Estimates for ideal, clean interfaces

Task: estimate the ML-predicted r2SCAN+rVV10 result for cubic NbO(100) on top of NaCl-type TbN(100) (remark: this method failed a lab check: work of separation).
Answer: work of separation 2.9 J/m²

Q: What does ML-predicted r2SCAN+rVV10 give for α-W(100) on top of hexagonal GaS(0001) (remark: this method failed a lab check: work of separation)?
A: The work of separation is 1.6 J/m².